Estimated by a model fitted to DFT

| Formula | Theory | Remark | Work of separation [J m⁻²] |
|---|---|---|---|
| Ni₃Se₂(10-11) [R32]/RbDyO₂(0001) [R-3m] stack | estimated r2SCAN+rVV10 | this method failed a lab check: work of separation | 0.33 |
| Au(110) [Fm-3m]/W₅Si₃(110) [I4/mcm] stack | estimated r2SCAN+rVV10 | - | 3.28 |
| Ni₃B(011) [Pnma]/LaN(100) [Fm-3m] stack | estimated r2SCAN+rVV10 | this method failed a lab check: work of separation | 2.45 |
| P63/mmc GaS(0001) on C2/c Nb2O5(001) | estimated r2SCAN+rVV10 | - | 0.21 |
| ThNi₂(0001) [P6/mmm]/BeS(100) [F-43m] stack | estimated r2SCAN+rVV10 | this method failed a lab check: work of separation | 1.98 |
| Ag(110) [Fm-3m]/CuInS₂(101) [I-42d] stack | estimated r2SCAN+rVV10 | this method failed a lab check: work of separation | 1.26 |
| Nb₂Se(100) [C2/m]/FeCo(110) [Pm-3m] stack | estimated r2SCAN+rVV10 | - | 3.1 |
| YB-terminated aluminium diboride-type YB₂(11−21) with a Cd(0001) overlayer | estimated r2SCAN+rVV10 | this method has passed no lab check, and failed one on pairs that react | 1.48 |
| Pt3Sn(111) on Li-ended LiAlO2(101) (γ-LiAlO2 structure) | estimated r2SCAN+rVV10 | this method failed a lab check: a work of adhesion's change between two substrates | 0.76 |
| NdTe(100) [Fm-3m]/YH₂(111) [Fm-3m] stack | estimated r2SCAN+rVV10 | - | 0.91 |
| RhSi(110) [P2₁3]/InS(010) [Pnnm] stack | estimated r2SCAN+rVV10 | this method failed a lab check: work of separation | 1.25 |
| SrSi₆N₈(010) [Imm2]/Ca₂Si(001) [Pnma] stack | estimated r2SCAN+rVV10 | - | 1.88 |
| MgSiAs₂(101) [I-42d]/IrAs₃(100) [Im-3] stack | estimated r2SCAN+rVV10 | - | 1.26 |
| CsCl(110) [Pm-3m]/CsPbBr₃(100) [Pm-3m] stack | estimated r2SCAN+rVV10 | - | 0.44 |
| Si₃N₄(0001) (α-silicon nitride type) with an Os(0001) overlayer | estimated r2SCAN+rVV10 | this method failed its lab check | 2.19 |
| Sn(101) [I4₁/amd]/LaH₂(111) [Fm-3m] stack | estimated r2SCAN+rVV10 | - | 1.45 |